Compound  Symmetry  Method  Result
Hf2NbC3  P-3m1  an ML model of the bands' velocities (r2SCAN, with PBEsol's spin-orbit correction)  r2SCAN plasma frequency 4.65 eV
Ca2RhIn3  P63/mmc  ML-r2SCAN meta-GGA  plasma energy ħω_p 3.69 eV
Y3MnAu2  P-3m1  ML-r2SCAN meta-GGA  plasma energy ħω_p 3.70 eV
tetragonal Co5Ca2P2  P4/mmm, No. 123  ML-r2SCAN meta-GGA  plasma energy ħω_p 2.64 eV
monoclinic Sc4MnCu  P2_1/c, No. 14  ML-r2SCAN meta-GGA  plasma energy ħω_p 1.67 eV
hexagonal Sn6Mn6Ho  P6/mmm, No. 191  ML-r2SCAN meta-GGA  plasma energy ħω_p 3.19 eV
tetragonal IrRh9Fe2  P4/mmm, No. 123  ML-r2SCAN meta-GGA  plasma energy ħω_p 4.43 eV
orthorhombic In2Ni2Cu3  Cmmm, No. 65  ML-r2SCAN meta-GGA  plasma energy ħω_p 5.91 eV
trigonal AgAl2Na2Rb  P-3, No. 147  ML-r2SCAN meta-GGA  plasma energy ħω_p 2.91 eV
orthorhombic CuTi2ScLa  Pmmm, No. 47  ML-r2SCAN meta-GGA  plasma energy ħω_p 2.31 eV
cubic V4SbTe8  F-43m, No. 216  ML-r2SCAN+rVV10  plasma energy ħω_p 1.38 eV
tetragonal Ni5CaGe  P4/mmm, No. 123  ML-r2SCAN meta-GGA  r2SCAN plasma frequency 3.33 eV
tetragonal Ag5Ni5Ga6Zn2Al6  I4mm, No. 107  ML-r2SCAN meta-GGA  plasma energy ħω_p 5.52 eV
orthorhombic RuRh6Cr5  Immm, No. 71  ML-r2SCAN meta-GGA  plasma energy ħω_p 3.81 eV
rhombohedral Zn4Pd2LaCa  R-3m, No. 166  ML-r2SCAN meta-GGA  plasma energy ħω_p 4.62 eV
tetragonal GaV4Si  P4/mcc, No. 124  ML-r2SCAN meta-GGA  plasma energy ħω_p 2.36 eV
orthorhombic Ir3Sn2In5Nb12Ca2  Amm2, No. 38  ML-r2SCAN meta-GGA  plasma energy ħω_p 2.30 eV
CoPt8Cu2  C2/m  ML-r2SCAN meta-GGA  plasma energy ħω_p 3.40 eV
rhombohedral Mo7Nb  R-3m, No. 166  ML-r2SCAN meta-GGA  plasma energy ħω_p 7.22 eV
triclinic Mg21Hf3Ce2  P-1, No. 2  ML-r2SCAN meta-GGA  plasma energy ħω_p 2.16 eV
hexagonal Pd2Sc6Ge  P-62m, No. 189  ML-r2SCAN meta-GGA  plasma energy ħω_p 2.14 eV
hexagonal Sr2PtZr6  P-62m, No. 189  ML-r2SCAN, from the Fermi surface  direction-averaged plasma frequency 2.32 eV
orthorhombic Al4PtGe5  Immm, No. 71  ML-r2SCAN meta-GGA  plasma energy ħω_p 3.75 eV
VAg5Zn4  P4/mmm  ML-r2SCAN meta-GGA  plasma energy ħω_p 5.87 eV